Crystal, Symmetry, System, Theory, Result
La2TlBO6, P-4, at 300 K, ML-r2SCAN, isotopically pure lattice thermal conductivity 2.60 W/m-K
Ag2ZnGeTeS3, Cm, -, ML-r2SCAN, direction-averaged phonon thermal conductivity of the isotopically pure crystal at 300 K from the Boltzmann transport equation with r2SCAN 0.88 W/m-K
BeMnSSe, #160, temperature: 300, ML-r2SCAN+rVV10, direction-averaged phonon thermal conductivity of the isotopically pure crystal at 300 K from the Boltzmann transport equation with r2SCAN 24.9 W/m-K
BiS3Sb, #62, temperature: 300, ML-r2SCAN, direction-averaged phonon thermal conductivity of the isotopically pure crystal at 300 K from the Boltzmann transport equation with r2SCAN 1.23 W/m-K
Cd2Na4SSe9Si2W, #3, temperature: 300, ML-r2SCAN+rVV10, direction-averaged phonon thermal conductivity of the isotopically pure crystal at 300 K from the Boltzmann transport equation with r2SCAN 0.52 W/m-K
CsK3Sb2Au4, P-1, -, ML-r2SCAN, direction-averaged phonon thermal conductivity of the isotopically pure crystal at 300 K from the Boltzmann transport equation with r2SCAN 0.35 W/m-K
Ca2ZnAsN, P21/m, -, ML-r2SCAN+rVV10, direction-averaged phonon thermal conductivity of the isotopically pure crystal at 300 K from the Boltzmann transport equation with r2SCAN 4.6 W/m-K
strontium pyrotantalate, #227, T = 300 K, ML-r2SCAN, isotopically pure lattice thermal conductivity 3.5 W/m-K